ordered BiOI₀.₂₅Br₀.₇₅ (No. 99) / ML-r2SCAN+rVV10 / hole effective mass mh*: 1.15 m₀
GaCa₆Au(312) (No. 200) / ML-r2SCAN / vacuum work function: 2.76 eV
NaFe₁₂As₆(2-1-11) (No. 162) / ML-r2SCAN+rVV10 / vacuum work function: 4.34 eV
BaDyFe₂O₆ (No. 123) / ML-r2SCAN+U / modulus of rigidity: 98 GPa